Estimated by a model fitted to DFT

P6/mmm LaCu2(10-10) on Pm-3m YAg(111)
functional: surrogate r2SCAN+rVV10
work of separation per unit area: 2.86 J m⁻²

SrSn(010) [Cmcm]/Pr2O2S(0001) [P-3m1]
functional: surrogate r2SCAN+rVV10
remark: this method failed a lab check: work of separation
work of separation per unit area: 0.61 J m⁻²

I4/mcm Hf2Ge(112) on Fm-3m AcH2(111)
functional: surrogate r2SCAN+rVV10
work of separation per unit area: 1.89 J m⁻²

Pnma SrRuO3(010) on F-43m GaP(100)
functional: surrogate r2SCAN+rVV10
remark: this method failed a lab check: work of separation
work of separation per unit area: 2.04 J m⁻²

TaAs(101) [I4_1md]/NbP(103) [I4_1md]
functional: surrogate r2SCAN+rVV10
work of separation per unit area: 2.29 J m⁻²

V3S(101) [I-42m]/ZrNi3(0001) [P6_3/mmc]
functional: surrogate r2SCAN+rVV10
work of separation per unit area: 3.62 J m⁻²

TaB(001) [Cmcm]/ScGe(111) [Cmcm]
functional: surrogate r2SCAN+rVV10
work of separation per unit area: 3.35 J m⁻²

NiAs(10-10) [P6_3/mmc]/HfB2(10-11) [P6/mmm]
functional: surrogate r2SCAN+rVV10
work of separation per unit area: 2.29 J m⁻²

Ta2GaC(0001) [P6_3/mmc]/Ca3SnO(110) [Pm-3m]
functional: surrogate r2SCAN+rVV10
remark: this method failed a lab check: work of separation
work of separation per unit area: 1.5 J m⁻²

TbZn(110) [Pm-3m]/Sc2O2S(0001) [P6_3/mmc]
functional: surrogate r2SCAN+rVV10
remark: this method failed a lab check: work of separation
work of separation per unit area: 1.27 J m⁻²

Y2C3(100) [I-43d]/ScF3(100) [Pm-3m]
functional: surrogate r2SCAN+rVV10
remark: this method failed a lab check: work of separation
work of separation per unit area: 1.62 J m⁻²

GaO2H(100) [Pnma]/Te2SO7(010) [Pmn2_1]
functional: surrogate r2SCAN+rVV10
work of separation per unit area: 0.27 J m⁻²

TiB(101) [Pnma]/Th(110) [Fm-3m]
functional: surrogate r2SCAN+rVV10
work of separation per unit area: 3.22 J m⁻²

Li3P(0001) [P6_3/mmc]/GeO2(100) [P4_2/mnm]
functional: surrogate r2SCAN+rVV10
work of separation per unit area: 0.75 J m⁻²

Nd2O3(0001) [P-3m1]/Cu2HgSiSe4(010) [Pmn2_1]
functional: surrogate r2SCAN+rVV10
work of separation per unit area: 0.73 J m⁻²

Co2MnSi(110) [Fm-3m]/Sr3Ti2O7(001) [I4/mmm]
functional: surrogate r2SCAN+rVV10
remark: this method failed a lab check: work of separation
work of separation per unit area: 0.88 J m⁻²

AgCuS(010) [Cmcm]/SnF4(001) [I4/mmm]
functional: surrogate r2SCAN+rVV10
work of separation per unit area: 0.41 J m⁻²

TaIr3(100) [Pm-3m]/WO3(001) [P4/nmm]
functional: surrogate r2SCAN+rVV10
remark: this method failed a lab check: work of separation
work of separation per unit area: 1.7 J m⁻²

ZnF2(100) [P4_2/mnm]/YN(100) [Fm-3m]
functional: surrogate r2SCAN+rVV10
work of separation per unit area: 0.82 J m⁻²

TiAl(001) [P4/mmm]/SrPd2(100) [Fd-3m]
functional: surrogate r2SCAN+rVV10
work of separation per unit area: 3.63 J m⁻²

P-31m Ta2N(10-10) on P42/mnm RuO2(100)
functional: surrogate r2SCAN+rVV10
work of separation per unit area: 4.2 J m⁻²

R-3m Bi2Te2Se(0001) on P-3m1 MgBr2(0001)
functional: surrogate r2SCAN+rVV10
work of separation per unit area: 0.17 J m⁻²

Sn(101) [I4_1/amd]/CaO(100) [Fm-3m]
functional: surrogate r2SCAN+rVV10
remark: this method failed a lab check: work of separation
work of separation per unit area: 0.6 J m⁻²

In(101) [I4/mmm]/Rh2S3(001) [Pbcn]
functional: surrogate r2SCAN+rVV10
remark: this method failed a lab check: work of separation
work of separation per unit area: 1.57 J m⁻²